Surrogate-model predictions for known or invented materials (not simulated directly):

- GeSe (space group Pnma, no. 62), Br_Se: ML-r2SCAN+rVV10 with HSE06 band edges (remark: further charges may be stable) transition level above valence band (+1/0) 1.3 eV
- Bi2S6O21 (space group P-1, no. 2), N_O: ML-r2SCAN+rVV10 with HSE06 band edges (remark: further charges may be stable) transition level above valence band (+1/0) 0.7 eV
- NaAl2GeAs (space group P3m1, no. 156), V_As: ML-DD-RSH-CAM (remark: further charges may be stable) transition level above valence band (+1/0) 0.7 eV
- CdZnSe2 (space group Cm, no. 8), Se_i: ML-r2SCAN+rVV10 with HSE06 band edges (remark: further charges may be stable) transition level above valence band (+1/0) 0.3 eV
- Ca2SnSiP4 (space group I-4, no. 82), V_P: ML-r2SCAN with HSE06 band edges (remark: further charges may be stable) transition level above valence band (+1/0) 1.1 eV
- B3 MgTe, Cl_Te: ML-DD-RSH-CAM (remark: further charges may be stable) transition level above valence band (+1/0) 3.4 eV
- Ba2Nb2O7 (space group Cmc21, no. 36), Ta_Nb: ML-HSE06 hybrid DFT (remark: further charges may be stable) transition level above valence band (+1/0) 0.9 eV
- BeSiAs2 (space group I-42d, no. 122), P_Si: ML-HSE06 hybrid DFT (remark: further charges may be stable) transition level above valence band (+1/0) 1.4 eV
- AlIn2Ag3Se2S4 (space group P31m, no. 157), Sn_In: ML-DD-RSH-CAM (remark: further charges may be stable) transition level above valence band (+1/0) 1.3 eV
- LuBeO4 (space group I41/amd, no. 141), V_O: ML-DD-RSH-CAM (remark: further charges may be stable) transition level above valence band (+1/0) 1.9 eV
- Cs6Ge2O7 (space group P21/c, no. 14), V_Ge: ML-r2SCAN with HSE06 band edges (remark: further charges may be stable) transition level above valence band (+1/0) 1.6 eV
- YMn3Bi3O6F6 (space group Cc, no. 9), V_F: ML-HSE06 hybrid DFT (remark: further charges may be stable) transition level above valence band (+1/0) 2.6 eV
- Cu2HgGeSeS3 (space group Cm, no. 8), Mg_Cu: ML-r2SCAN with HSE06 band edges (remark: further charges may be stable) transition level above valence band (+1/0) 0.9 eV
- Be2Ge2Sb3P (space group C2, no. 5), Al_Be: ML-r2SCAN with HSE06 band edges (remark: further charges may be stable) transition level above valence band (+1/0) 0.7 eV
- C6H4CsIrO3 (space group P21/c, no. 14), Cl_O: ML-r2SCAN+rVV10 with HSE06 band edges (remark: further charges may be stable) transition level above valence band (+1/0) 2.0 eV
- ZnGa2GeN4 (space group I-42m), Ge vacancy: ML-r2SCAN with HSE06 band edges (remark: further charges may be stable) transition level above valence band (+1/0) 1.8 eV